crystal; space group; method; resistivity times mean free path along best axis [×10⁻¹⁶ Ω m²]
MgNb6Sb; P-6m2; ML-r2SCAN; 13.2
GeHfNi; Pnma; ML-r2SCAN; 108
YHfNi10; Pmmm; ML-r2SCAN; 9.9
BaCrNi3Ge3Ir; I4mm; ML-r2SCAN; 18.6
Pu3V17Mo2W12; P6/mmm; ML-r2SCAN; 14.8
Ca2Ga4Pd3; Fmmm; ML-r2SCAN; 13.3
Pd7Sr3V2; R-3m; ML-r2SCAN; 27.9
NiPt13SnZn7; R-3m; ML-r2SCAN; 15.3
Co2V9S6; P-62m; ML-r2SCAN; 33.8
InMoSe2; P63/mmc; ML-r2SCAN+rVV10; 18.8
AuBa6Ga3; P2_1/m; ML-r2SCAN; 49.1
Sr4Ca3; I4/mmm; ML-r2SCAN; 23.5
La2Al4NiPdPt2; Cmmm; ML-r2SCAN; 9.4
Y12Sc3Ni9B2Mo4; R-3m; ML-r2SCAN; 26.4
Sc5Zr5Sn6; Amm2; ML-r2SCAN; 28.4
Y3ScRh2; P4/mmm; ML-r2SCAN; 14.8
Au5GaZr4; C2/m; ML-r2SCAN; 11.5
CaLaAu2; P4/mmm; ML-r2SCAN; 11.3
Se3SrY2; P-3m1; ML-r2SCAN+rVV10; 19.9
Ca2Zn17; R-3m; ML-r2SCAN; 15.3
Au4Ba2Ga3Sb; P-4m2; ML-r2SCAN; 13.6
AuCa2Ga2; C2/m; ML-r2SCAN; 13.2
As3SnY2; Pmm2; ML-r2SCAN; 18.2
ThMgCu8Pt11; P42/mmc; ML-r2SCAN; 12.0